Estimates for ideal, clean interfaces

crystal	theory	remark	work of separation [J m-2]
R-3m Bi (0001) grown on P6_3/m Si3N4 (10-10)	estimated r2SCAN+rVV10	this method failed a lab check: work of separation	0.93
F-43m AlP (110) grown on Fdd2 PdF4 (100)	estimated r2SCAN+rVV10	-	4.08
Fm-3m InTe (111) grown on I4/mmm WSi2 (101)	estimated r2SCAN+rVV10	-	1.28
Pnma BaCu2Se2 (100) grown on Pnnm FeAs2 (010)	estimated r2SCAN+rVV10	-	1.16
Pnma CoB(110) on Pm-3m LaZn(100)	estimated r2SCAN+rVV10	-	3.77
Ta(110) on OsO2(101) (rutile structure)	estimated r2SCAN+rVV10	this method has passed no lab check, and failed one on pairs that react	4.96
Cmcm NbB (010) grown on Pm-3m Ca3PN (100)	estimated r2SCAN+rVV10	this method failed a lab check: work of separation	2.06
Pm-3m Sr3BiN(110) on R-3m RbLuSe2(10-14)	estimated r2SCAN+rVV10	-	0.47